Values estimated by a neural network for real and hypothetical materials.

| compound | space group | case | method | remark | result |
|---|---|---|---|---|---|
| (211)-oriented cubic AlCs2F6In surface | Fm-3m | - | ML-DFT (r2SCAN) | - | ionization potential 5.45 eV |
| β-Al0.75In0.5Ga0.75O3/β-Al0.75Ga1.25O3 on β-LuIn0.25Ga0.75O3(−201) | - | - | an ML model of a dielectric-dependent hybrid with spin–orbit coupling | this method failed a lab check | hole barrier from the first layer into the second 0.26 eV |
| tetragonal Ca2NSbSr | P4/mmm | - | ML-hybrid DFT (HSE06) | - | electronic permittivity 8.1 |
| Ta10.7Zr9.1Si6.6Hf5O68.5 glass | - | - | ML-r2SCAN+rVV10 | a learned potential made the glass | formation energy -3.27 eV/atom |
| (110)-oriented orthorhombic K2PPd surface | Cmcm | - | ML-r2SCAN+rVV10 | - | work function 1.80 eV |
| t-AlF3 | - | H_i defect | ML-DD-RSH-CAM | further charges may be stable | transition level above valence band (+1/0) 8.63 eV |
| hexagonal Sc | P63/mmc | isolated Ru solute atom | ML-DFT (r2SCAN) | - | heat of solution from its element -0.34 eV |
| orthorhombic IKO3 | Pna21 | - | ML-DFT (r2SCAN) | - | electron effective mass 0.93 m_e |
| Si34.5Ta3.4O31N31 glass | - | - | ML-r2SCAN with HSE06's shift | a learned potential made the glass; this method failed a lab check | predicted Tauc gap 3.88 eV |
| Ba3OSe2 | C2/c | - | ML-r2SCAN+rVV10 | - | electron effective mass 0.60 m_e |
| Hf24.5Mg13.2O62.3 glass | - | - | ML-r2SCAN+rVV10 | a learned potential made the glass | density 7.89 g/cm³ |
| CsSc3O5 | Amm2 | - | ML-r2SCAN0 | without LO-TO splitting | highest zone-center phonon 736 cm-1 |
| tetragonal In2IrLa4 | P4/m | - | ML-DFT (r2SCAN) | - | plasma frequency 2.20 eV |
| amorphous Ti0.6Sc0.4O1.8 on GaN | - | - | ML-r2SCAN with hybrid band edges | a learned potential made the glass; this method failed a lab check | electron barrier 0.90 eV |
| Si33.5B2.9O48.4N15.3 glass | - | - | ML-r2SCAN+rVV10 | a learned potential made the glass | formation energy -2.39 eV/atom |
| (010)-oriented monoclinic Ga6S9Se2Te surface | Cc | from the bulk band edges | ML-r2SCAN+rVV10 | - | ionization potential 6.03 eV |
| monoclinic KMoNa2O8RbTe | P21/c | - | ML-DFT (r2SCAN) | - | predicted band gap 3.77 eV |
| (001)-oriented orthorhombic AlCu2Er2Fe surface | Imma | - | ML-DFT (r2SCAN) | - | work function 3.08 eV |
| AlAsP (68.75% P)/GaP heterostructure (substrate: In0.625Ga0.375P(001)) | - | - | ML-HSE06 with spin–orbit coupling | this method failed a lab check | electron barrier from the first layer into the second 0.18 eV |
| hexagonal C4CrMn3 | P-6m2 | - | ML-DFT (r2SCAN) | - | bulk modulus 320 GPa |
| amorphous Al40Zr34Hf26 oxide | - | - | ML-DFT (r2SCAN) | a learned potential made the glass | static dielectric constant 16.7 |
| CuGaZrSe3 | Cmcm | interstitial Se, in the growth that favours it most | ML-r2SCAN with HSE06 band edges | further charges may be stable | formation energy with Fermi level in mid gap 1.89 eV |
| orthorhombic CaGaPt | Pnma | - | ML-DFT (r2SCAN) | - | formation energy -0.99 eV/atom |
| WSi2N4 monolayer/VSe2 interface | - | - | ML-r2SCAN+rVV10 with HSE06 band edges | this method failed a lab check | electron barrier 2.17 eV |